Estimates for ideal, clean interfaces

Pnnm CaBr2 (010) on a P21/c HfO2 (11-1) substrate
functional: surrogate r²SCAN+rVV10
work of separation per unit area: 0.73 J/m2